Please note that all values here are machine-learned estimates of the indicated method's results, not actual calculations or measurements. Some random noise has been added.

The segregation energy (dopant energy at the best interface site minus that inside the semiconductor) that estimated r2SCAN assigns to a single Ti interstitial at the plane of contact between amorphous TiZrO4 and Ge(001) (remark: an idealized interface; a learned potential made the glass) is about -4.9 eV.
The estimated HSE06 result for the binding energy (energy released when two neutral defects form a neutral pair) of Pd at an interstitial site and Fe on the Si sublattice side by side in silicon is about 1.9 eV.
In the case of a single Ti atom replacing Hf directly beside C substituting for Zr in HfZrO4, the pair binding energy (energy of the isolated neutral defects minus that of the neutral pair) from estimated HSE06 is 0.7 eV.
At the estimated r2SCAN level, the bulk-to-interface segregation energy for the YCu2/Si(111) interface with the F interstitial (remark: an idealized interface) is -2.03 eV.
Using estimated HSE06, we find that the attachment energy (one extra neutral interstitial joining a neutral cluster, positive if bound) for the vacancy-dopant cluster Ge4V in Si with a single Cr interstitial attached is about 2.7 eV.
For the relaxed interfacial work of separation of Ta2C(01-12) (anti-CdI2 structure) coated with Os(0001), with 1.4e15 P atoms per square centimetre at the boundary (remark: not checked against measurements), estimated r2SCAN yields 2.9 J/m².
Result for Al on a host lattice site at the Si(110) face beneath a layer of Os (remark: an idealized interface), estimated r2SCAN level, best-site segregation energy: -1.7 eV.
For silicon containing the Ag interstitial attached to a vacancy with three Al on neighbouring lattice sites, the estimated HSE06 attachment energy (one extra neutral interstitial joining a neutral cluster, positive if bound) is about 3.2 eV.
With the estimated HSE06 functional, the pairwise binding energy for the Na interstitial and one C atom in an interstitial position in adjacent positions in the CeO2 (Fm-3m) lattice (remark: all defects neutral) works out to 1.9 eV.
For a defect pair in hafnon, HfSiO4 with a single Se atom replacing O next to F occupying one O site, estimated HSE06 gives the defect binding energy (pair and separate parts all uncharged, positive means bound) as about 0.3 eV.
The estimated HSE06 result for the complex binding energy (sum of the two neutral formation energies minus that of the neutral pair) of an extra Al atom between lattice sites paired with a single Bi atom replacing Si at nearest-neighbour distance in SiGe (F-43m) is about -0.1 eV.
For the interface segregation energy (referenced to the dopant inside the semiconductor, negative if the best interface site attracts it) of a single N atom replacing Ge located at the Ge(111)/Ir2Si boundary (remark: an idealized interface), estimated r2SCAN yields -1.18 eV.
Within estimated r2SCAN, the relaxed separation work for an overlayer of Pd(001) on Y2SiO5(-111) (X2 oxyorthosilicate structure) with 10.6 atoms/nm² of Zr at the buried interface (remark: not checked against measurements) comes to 1.5 J/m2.
